crystal & space group & theory & shear modulus G [GPa] \\
\hline
AlPd6W & P4/mmm & ML-r2SCAN & 86 \\
Ni2Hf15Ba5Sb10 & Imm2 & ML-PBEsol & 33 \\
NaZn2O(BO3) & P21/c & ML-r2SCAN & 26 \\
Ce3Eu2Sb3Br4O8F4 & P4mm & ML-r2SCAN+rVV10 & 30 \\
Mn(N2H5)Cl3·2H2O & P21/c & ML-r2SCAN+U+rVV10 & 11 \\
LiBePO4 & I-4 & ML-r2SCAN & 60 \\
LiTl2SbTe2 & Cm & ML-r2SCAN+rVV10 & 10 \\
Y4Nb4CO9 & P-4m2 & ML-r2SCAN+rVV10 & 94 \\
IrRhO4 & Cmmm & ML-PBEsol & 106 \\
MgPtSn2 & R3m & ML-r2SCAN & 24 \\
Hf3KTe6 & P-3m1 & ML-r2SCAN+rVV10 & 17 \\
TbTl3 & Pm-3m & ML-r2SCAN & 19 \\
Sn4CSe & P21/c & ML-PBEsol & 21 \\
MnHf15C16 & Cm & ML-r2SCAN & 184 \\
TbKGeSe4 & P21 & ML-r2SCAN+rVV10 & 15 \\
PdZn3VAlNb2 & R32 & ML-r2SCAN & 70 \\